Output of a DFT surrogate (not simulated directly).

At the ML-DFT-r2SCAN level, Ta2NbRu3 in Pmma shows a colour CIELAB (L*) of 80.0.

According to ML-DFT-r2SCAN, GeNiPtAl5 in Imm2, orthorhombic has a colour CIELAB (L*) of 75.0.

At the ML-DFT-r2SCAN level, Ir8PdZnP6 in P4mm shows a colour CIELAB (L*) of 75.1.

According to ML-DFT-r2SCAN, Hf9Si3AgSN3 in R3m has a colour CIELAB (L*) of 77.8.

According to ML-DFT-r2SCAN, Ca2ZrGa2Ag in P2221, orthorhombic has a colour CIELAB (L*) of 78.1.

At the ML-DFT-r2SCAN level, Zr3PdPt2Ni2Ga in Amm2 shows a colour CIELAB (L*) of 78.3.

According to ML-DFT-r2SCAN, ordered Ba0.25Sr0.75Zn in P4/mmm, tetragonal has a colour CIELAB (L*) of 82.9.

At the ML-DFT-r2SCAN level, Ba6La2NiRh3C8 in Pmm2, orthorhombic shows a colour CIELAB (L*) of 66.7.

At the ML-DFT-r2SCAN level, MnCr3Ni2N3 in P3221, trigonal shows a colour CIELAB (L*) of 76.3.

At the ML-DFT-r2SCAN level, LaYPd4In2 in P-6m2, hexagonal shows a colour CIELAB (L*) of 69.6.

At the ML-DFT-r2SCAN level, Hf2TiC3 in P-3m1, trigonal shows a colour CIELAB (L*) of 71.9.

At the ML-DFT-r2SCAN level, MgCoFeGe in F-43m, cubic shows a colour CIELAB (L*) of 78.7.

At the ML-DFT-r2SCAN level, V2PtGe4 in R-3m, rhombohedral shows a colour CIELAB (L*) of 76.8.

At the ML-DFT-r2SCAN level, V2ScRu3 in P-62c, hexagonal shows a colour CIELAB (L*) of 83.4.

At the ML-DFT-r2SCAN level, Sr2Ge4In2O in I4/mmm, tetragonal shows a colour CIELAB (L*) of 77.1.

At the ML-DFT-r2SCAN level, La3Al2Si4 in C2/m, monoclinic shows a colour CIELAB (L*) of 75.9.

At the ML-DFT-r2SCAN level, La8PtGe2 in C2/m shows a colour CIELAB (L*) of 80.8.

At the ML-DFT-r2SCAN level, Eu2O2S in P-3m1, trigonal shows a colour CIELAB (L*) of 40.6.

According to ML-DFT-r2SCAN, YRu2RhB2 in Cmmm, orthorhombic has a colour CIELAB (L*) of 73.1.

According to ML-DFT-r2SCAN, La2ScNi3Sb4 in R3m, rhombohedral has a colour CIELAB (L*) of 72.4.

At the ML-DFT-r2SCAN level, LaTiTaAu2 in I-4m2, tetragonal shows a colour CIELAB (L*) of 79.1.

At the ML-DFT-r2SCAN level, V2Mn3Ga in Cmmm, orthorhombic shows a colour CIELAB (L*) of 75.7.

At the ML-DFT-r2SCAN level, La3Mg7Ga2Ni5 in I4/mmm, tetragonal shows a colour CIELAB (L*) of 81.7.

According to ML-DFT-r2SCAN, Mg5In6Ga in Immm, orthorhombic has a colour CIELAB (L*) of 94.4.

At the ML-DFT-r2SCAN level, TiCuIrAu in Pmmm, orthorhombic shows a colour CIELAB (L*) of 82.4.

According to ML-DFT-r2SCAN, Sc2MgAu in P4/mmm, tetragonal has a colour CIELAB (L*) of 76.8.

At the ML-DFT-r2SCAN level, La2ZrZn in P4mm, tetragonal shows a colour CIELAB (L*) of 84.4.

At the ML-DFT-r2SCAN level, Y2Pd7Au12 in P-6 shows a colour CIELAB (L*) of 79.2.

At the ML-DFT-r2SCAN level, Ca6WMn5 in C2/m, monoclinic shows a colour CIELAB (L*) of 75.2.

According to ML-DFT-r2SCAN, Si25Ag3Ge10Pt2 in Immm, orthorhombic has a colour CIELAB (L*) of 72.5.

At the ML-DFT-r2SCAN level, Ti5Cu5Ag2As2 in R-3m, rhombohedral shows a colour CIELAB (L*) of 77.9.

At the ML-DFT-r2SCAN level, CrFeAu2 in P4/mmm, tetragonal shows a colour CIELAB (L*) of 80.6.